Crystal & Method & Remark & Energy of formation [eV per atom] \\
\hline
amorphous Hf52Sc40Mg8 oxide & ML-r2SCAN+rVV10 & a learned potential made the glass & -3.72 \\
amorphous Si–Al–Li–O (27.1 at.% Si, 6.7 at.% Al, 1.4 at.% Li and 64.9 at.% O) & ML-r2SCAN+rVV10 & a learned potential made the glass & -2.98 \\
amorphous Na81Si19 oxide & ML-r2SCAN+rVV10 & a learned potential made the glass & -2.24 \\
amorphous Zr–Ta–O (26.9 at.% Zr, 5.5 at.% Ta and 67.6 at.% O) & ML-r2SCAN+rVV10 & a learned potential made the glass & -3.55 \\
amorphous Sn–O–N (41.5 at.% Sn, 9.4 at.% O and 49.1 at.% N) & ML-r2SCAN+rVV10 & a learned potential made the glass & -0.31 \\
amorphous BN (atomic ratio B:N = 48:52, mass density 3.317 g cm⁻³) & ML-r2SCAN+rVV10 & a learned potential made the glass & -0.86 \\
amorphous GeSiTe (atomic ratio Ge:Si:Te = 47:15:38) & ML-r2SCAN+rVV10 & a learned potential made the glass & 0.10 \\
amorphous SiAsTe (atomic ratio Si:As:Te = 89:3:8) & ML-r2SCAN+rVV10 & a learned potential made the glass & 0.19 \\
amorphous GeSbSe (atomic ratio Ge:Sb:Se = 15:55:30) & ML-r2SCAN+rVV10 & a learned potential made the glass & 0.00 \\
amorphous Ge₃Te₄S₃ & ML-r2SCAN+rVV10 & a learned potential made the glass & -0.09 \\
amorphous Hf–Ba–Zr–O (24.9 at.% Hf, 6.8 at.% Ba, 3.9 at.% Zr and 64.4 at.% O) & ML-r2SCAN+rVV10 & a learned potential made the glass & -3.67 \\
amorphous Si–Bi–Ge–Ti–O (15.5 at.% Si, 6.9 at.% Bi, 6.6 at.% Ge, 5.5 at.% Ti and 65.5 at.% O) & ML-r2SCAN+rVV10 & a learned potential made the glass & -2.50 \\
amorphous Zr–Sc–Te–O (24.4 at.% Zr, 6.2 at.% Sc, 3.8 at.% Te and 65.6 at.% O) & ML-r2SCAN+rVV10 & a learned potential made the glass & -3.39 \\
amorphous Al–La–O (34.8 at.% Al, 5.2 at.% La and 60 at.% O) & ML-r2SCAN+rVV10 & a learned potential made the glass & -3.32 \\
amorphous Ta–Al–W–O (18 at.% Ta, 10.3 at.% Al, 2.8 at.% W and 68.9 at.% O) & ML-r2SCAN+rVV10 & a learned potential made the glass & -2.97 \\
amorphous NTe (atomic ratio N:Te = 19:81) & ML-r2SCAN+rVV10 & a learned potential made the glass & 0.10 \\
amorphous Hf–Al–La–Ta–O (13 at.% Hf, 8.8 at.% Al, 7.4 at.% La, 6 at.% Ta and 65 at.% O) & ML-r2SCAN+rVV10 & a learned potential made the glass & -3.52 \\
amorphous Al50La39Hf11 oxide & ML-r2SCAN+rVV10 & a learned potential made the glass & -3.52 \\
amorphous CoCN (atomic ratio Co:C:N = 63:8:29, mass density 3.087 g cm⁻³) & ML-r2SCAN+rVV10 & a learned potential made the glass & 0.35 \\
amorphous SiB₁.₆₁₉C₂.₁₄₃ (mass density 2.709 g cm⁻³) & ML-r2SCAN+rVV10 & a learned potential made the glass & 0.20 \\
amorphous Zr–Y–Si–O (21.3 at.% Zr, 13.1 at.% Y, 1.1 at.% Si and 64.5 at.% O) & ML-r2SCAN+rVV10 & a learned potential made the glass & -3.73 \\
amorphous BaBiSe (atomic ratio Ba:Bi:Se = 57:13:30) & ML-r2SCAN+rVV10 & a learned potential made the glass & -1.42 \\
amorphous SbTeSe (atomic ratio Sb:Te:Se = 17:8:75) & ML-r2SCAN+rVV10 & a learned potential made the glass & 0.00 \\
amorphous Hf–Ti–Ta–O (21.5 at.% Hf, 9.6 at.% Ti, 2 at.% Ta and 67 at.% O) & ML-r2SCAN+rVV10 & a learned potential made the glass & -3.57 \\